Estimates, from a fitted model

For each compound: ML-estimated bandgap [eV]; ML-estimated Debye temperature [kelvins]; ML-estimated high-frequency permittivity; ML-estimated energy of formation [eV/atom]; ML-estimated total thermal conductivity [W/(m K)]
Sn0.9V0.1Se2: 1.0 178 10 -0.43 2.32
CuGa0.77In0.23Se2: 1.5 251 7.8 -0.56 3.36
Rb2MgSi3Se8: 2.9 181 4.6 -1.00 0.75
Rb3Ta2AsSe11: 1.5 151 5.9 -0.80 0.61
HfSe0.84S1.16: 1.6 211 7.7 -1.66 6.1
Pb0.75Sn0.25Cl2: 3.9 151 4.8 -1.20 0.497
Ba2PbO2: 1.0 187 7.6 -2.28 4.41
Na2ZnTe2: 2.5 175 5.5 -0.85 1.06
Mn0.2V1.8Cu2O7: 2.0 387 4.5 -1.79 2.12
NaFeAs0.95P0.05: 0.46 286 12 -0.40 4.84
Rb2Er5Ga3O13: 4.9 396 3.6 -3.15 2.75
CaTa3Sb4Se12: 0.80 200 15 -0.71 0.74
BaHo2Se4 (Pnma): 2.2 225 6.1 -2.22 1.36
Cd0.95Zn0.05Cl2: 5.8 183 3.3 -1.35 1.55
SbAs0.5P0.5: 0.52 225 24 -0.02 2.80
Au0.97Mn0.03In5Te8: 0.70 161 10 -0.36 1.01
TmCd2Si2As5: 1.2 253 11 -0.42 1.87
Y1.98Dy0.02SO2: 4.7 462 4.6 -3.69 8.5
Ge0.85Si0.15B3 (Imma): 2.0 818 10 -0.05 23.1
In3SiAg3Se8: 1.6 175 7.0 -0.49 0.51
Y2Si4Cu2O13: 3.4 514 2.9 -2.94 3.70
Te2Os0.94Ru0.06: 0.30 306 18 -0.22 4.81
VZn2Bi0.97Sc0.03O6 (P-1): 2.4 324 4.4 -1.91 1.58
KCr(SeO3)2: 3.1 320 3.4 -1.56 2.03